Rough figures, taken from calculations and perturbed at random

{"formula": "β-trisilicon tetranitride", "sg": "P63/m, No. 176", "case": "Si-on-N antisite defect complexed with a Ti-on-Si substitution", "xc": "approximate hybrid DFT (HSE06)", "ε(3+/2+) − Ev [eV]": 1.6}
{"formula": "elemental silicon-I", "case": "Pt on a lattice site complexed with a C interstitial", "xc": "approximate hybrid DFT (HSE06)", "remark": "Pt_Si–C_i(0) can rearrange into a lower defect; the host may rearrange around Pt_Si–C_i(0); Pt_Si–C_i can rearrange into a lower defect", "ε(+/0) − Ev [eV]": -0.08}
{"formula": "baddeleyite-type hafnium dioxide", "case": "La-on-Hf substitution complexed with a H interstitial", "xc": "approximate hybrid DFT (HSE06)", "ε(+/0) − Ev [eV]": 0.53}
{"formula": "beta-Ga2O3", "sg": "C2/m", "case": "Ga vacancy", "xc": "approximate hybrid DFT (HSE06)", "remark": "v_Ga(+2) can rearrange into a lower defect; the host may rearrange around v_Ga(+2); v_Ga(+1) can rearrange into a lower defect; the host may rearrange around v_Ga(+1); v_Ga can rearrange into a lower defect", "ε(2+/+) − Ev [eV]": 0.33}
{"formula": "wurtzite AlN", "sg": "P63mc", "case": "O on N's site next to Y on Al's site", "xc": "approximate hybrid DFT (HSE06)", "ε(+/-) − Ev [eV]": 5.12}
{"formula": "alpha-quartz germanium oxide", "sg": "P3121, No. 152", "case": "germanium–oxygen divacancy", "xc": "approximate hybrid DFT (HSE06)", "remark": "the host may rearrange around v_Ge–v_O(0); v_Ge–v_O(0) may not be converged; v_Ge–v_O can rearrange into a lower defect", "ε(0/2-) − Ev [eV]": 3.4}
{"formula": "ordered Hf0.5Zr0.5O2", "sg": "Pc, No. 7", "case": "F-on-O substitution complexed with a Sr-on-Hf substitution, modeled as an ordered alloy", "xc": "approximate hybrid DFT (HSE06)", "remark": "the host may rearrange around F_O–Sr_Hf(+2); the host may rearrange around F_O–Sr_Hf(+1)", "ε(2+/+) − Ev [eV]": 0.87}
{"formula": "α-Al2O3", "sg": "R-3c", "case": "C on O's site next to Si on Al's site", "xc": "approximate hybrid DFT (HSE06)", "ε(0/-) − Ev [eV]": 4.25}
{"formula": "rhombohedral lanthanum aluminum oxide", "sg": "R-3c, No. 167", "case": "F-on-O substitution complexed with a La monovacancy", "xc": "approximate hybrid DFT (HSE06)", "ε(+/0) − Ev [eV]": 0.53}
{"formula": "zinc-blende boron nitride", "case": "C-on-N substitution complexed with an O-on-N substitution", "xc": "approximate hybrid DFT (HSE06)", "ε(+/0) − Ev [eV]": 0.3}